Predictions of a model fitted to DFT for real and hypothetical materials

With ML-r2SCAN shifted to the HSE06 gap, we obtain for Rb3TmTa2O8 (space group P-3m1) a refractive index at 589 nm of 1.80. Calculations on C3H7CdNO6 (space group Pna2_1) with ML-r2SCAN+rVV10 shifted to the HSE06 gap yield a refractive index at 589 nm of 1.60. Calculations on MnFeXeF8 (space group P2/m) with ML-r2SCAN+rVV10 shifted to the HSE06 gap yield a refractive index at 589 nm of 1.71. Calculations on PSeBr (space group Pnma) with ML-r2SCAN+rVV10 shifted to the HSE06 gap yield a refractive index at 589 nm of 3.48. Calculations on Ge3Mn2S7 (space group Cm) with ML-r2SCAN+U shifted to the HSE06 gap yield a refractive index at 589 nm of 2.97. Calculations on C6H8BaBI4N4 (space group P-1) with ML-r2SCAN+rVV10 shifted to the HSE06 gap yield a refractive index at 589 nm of 2.03. With ML-r2SCAN+rVV10 shifted to the HSE06 gap, we obtain for Tl3OCl (space group P63/mmc) a refractive index at 589 nm of 3.06. With ML-r2SCAN+rVV10 shifted to the HSE06 gap, we obtain for KNaUSe3 (space group Cmcm) a refractive index at 589 nm of 2.36. Calculations on Cd2RhF8 (space group C2/m) with ML-r2SCAN shifted to the HSE06 gap yield a refractive index at 589 nm of 1.76. With ML-r2SCAN+rVV10 shifted to the HSE06 gap, we obtain for Na2RbF3 (space group P-3m1) a refractive index at 589 nm of 1.40. With ML-r2SCAN shifted to the HSE06 gap, we obtain for BaWO3(SeO3) (space group P2_1/c) a refractive index at 589 nm of 2.02. With ML-r2SCAN shifted to the HSE06 gap, we obtain for Na2HTeSO5F3 (space group P2_1/c) a refractive index at 589 nm of 1.64. With ML-r2SCAN shifted to the HSE06 gap, we obtain for Dy2BeS4 (space group Pnma) a refractive index at 589 nm of 2.45. With ML-r2SCAN shifted to the HSE06 gap, we obtain for MgMoF6 (space group P312) a refractive index at 589 nm of 1.58. With ML-r2SCAN+U shifted to the HSE06 gap, we obtain for MnP3O9 (space group Pccn) a refractive index at 589 nm of 1.68. Calculations on ThSi2N4 (space group Pnma) with ML-r2SCAN shifted to the HSE06 gap yield a refractive index at 589 nm of 2.36.